# Estimates from a network trained on simulations for real and hypothetical materials (not first-principles results)

1. ZrSiTe–ML PbI2 interface: ML-r2SCAN+rVV10 with HSE06 band edges (remark: this method failed a lab check) n-type Schottky barrier 0.71 eV
2. monolayer BiOBr on Pb(100): ML-r2SCAN+rVV10 with HSE06 band edges (remark: this method failed a lab check) n-type Schottky barrier -0.40 eV
3. monolayer MoSSe (Se side down) on HfN(100): ML-r2SCAN+rVV10 with HSE06 band edges (remark: this method failed a lab check) n-type Schottky barrier 0.40 eV
4. ZrSiTe–ML InSe interface: ML-r2SCAN+rVV10 with HSE06 band edges (remark: this method failed a lab check) n-type Schottky barrier 0.86 eV
5. Os(0001)–ML Sb2Te3 interface: ML-r2SCAN+rVV10 with HSE06 band edges (remark: this method failed a lab check) n-type Schottky barrier -0.22 eV
6. Y(10-10)–ML PtTe2 interface: ML-r2SCAN+rVV10 with HSE06 band edges (remark: this method failed a lab check) n-type Schottky barrier 1.18 eV
7. Sn(100)–ML MoSSe (S side down) interface: ML-r2SCAN+rVV10 with HSE06 band edges (remark: this method failed a lab check) n-type Schottky barrier 0.35 eV
8. Ca2N–ML SnO interface: ML-r2SCAN+rVV10 with HSE06 band edges (remark: this method failed a lab check) n-type Schottky barrier 1.60 eV
9. RuAl(110)–ML GaSe interface: ML-r2SCAN+rVV10 with HSE06 band edges (remark: this method failed a lab check) n-type Schottky barrier 1.00 eV
10. MoSi2(110)–ML GaTe interface: ML-r2SCAN+rVV10 with HSE06 band edges (remark: this method failed a lab check) n-type Schottky barrier 0.49 eV
11. monolayer ZrSe3 on Bi(01-12): ML-r2SCAN+rVV10 with HSE06 band edges (remark: this method failed a lab check) n-type Schottky barrier 0.43 eV
12. Tl(10-10)–ML BiOI interface: ML-r2SCAN+rVV10 with HSE06 band edges (remark: this method failed a lab check) n-type Schottky barrier -0.54 eV
13. MoSi2(110)–ML SnO interface: ML-r2SCAN+rVV10 with HSE06 band edges (remark: this method failed a lab check) n-type Schottky barrier 1.62 eV
14. monolayer MoTe2 on Zr(10-10): ML-r2SCAN+rVV10 with HSE06 band edges (remark: this method failed a lab check) n-type Schottky barrier 0.71 eV
15. monolayer TiS3 on Bi(0001): ML-r2SCAN+rVV10 with HSE06 band edges (remark: this method failed a lab check) n-type Schottky barrier 0.24 eV
16. NbC(100)–ML MoSe2 interface: ML-r2SCAN+rVV10 with HSE06 band edges (remark: this method failed a lab check) n-type Schottky barrier 0.30 eV
17. monolayer arsenene on Fe(100): ML-r2SCAN+rVV10 with HSE06 band edges (remark: this method failed a lab check) n-type Schottky barrier 0.86 eV
18. AuAl2(111)–ML SnO interface: ML-r2SCAN+rVV10 with HSE06 band edges (remark: this method failed a lab check) n-type Schottky barrier 1.62 eV
19. Zn(10-10)–ML SnSe2 interface: ML-r2SCAN+rVV10 with HSE06 band edges (remark: this method failed a lab check) n-type Schottky barrier 0.06 eV
20. monolayer Bi2Se3 on Ti3C2Cl2: ML-r2SCAN+rVV10 with HSE06 band edges (remark: this method failed a lab check) n-type Schottky barrier -0.62 eV
21. monolayer SnS on CoSi2(110): ML-r2SCAN+rVV10 with HSE06 band edges (remark: this method failed a lab check) n-type Schottky barrier 1.10 eV
22. monolayer GeSe on HfSiS: ML-r2SCAN+rVV10 with HSE06 band edges (remark: this method failed a lab check) n-type Schottky barrier 1.40 eV
23. Nb2CS2–ML MoSe2 interface: ML-r2SCAN+rVV10 with HSE06 band edges (remark: this method failed a lab check) n-type Schottky barrier 1.64 eV
24. Zn(10-10)–ML PtS2 interface: ML-r2SCAN+rVV10 with HSE06 band edges (remark: this method failed a lab check) n-type Schottky barrier 0.78 eV
25. Bi(0001)–ML PtS2 interface: ML-r2SCAN+rVV10 with HSE06 band edges (remark: this method failed a lab check) n-type Schottky barrier 0.48 eV
26. monolayer SnS on Ni(111): ML-r2SCAN+rVV10 with HSE06 band edges (remark: this method failed a lab check) n-type Schottky barrier 0.77 eV
27. TaN(110)–ML SnS interface: ML-r2SCAN+rVV10 with HSE06 band edges (remark: this method failed a lab check) n-type Schottky barrier 1.06 eV
28. PtTe–ML PdS2 interface: ML-r2SCAN+rVV10 with HSE06 band edges (remark: this method failed a lab check) n-type Schottky barrier 0.83 eV
29. monolayer phosphorene on graphite: ML-r2SCAN+rVV10 with HSE06 band edges (remark: this method failed a lab check) n-type Schottky barrier 0.74 eV
30. monolayer α-In2Se3 (octahedral In down) on Zn(0001): ML-r2SCAN+rVV10 with HSE06 band edges (remark: this method failed a lab check) n-type Schottky barrier -0.52 eV
31. ZrSiTe–ML GaSe interface: ML-r2SCAN+rVV10 with HSE06 band edges (remark: this method failed a lab check) n-type Schottky barrier 1.56 eV
32. Mg(0001)–ML MoSSe (S side down) interface: ML-r2SCAN+rVV10 with HSE06 band edges (remark: this method failed a lab check) n-type Schottky barrier 0.30 eV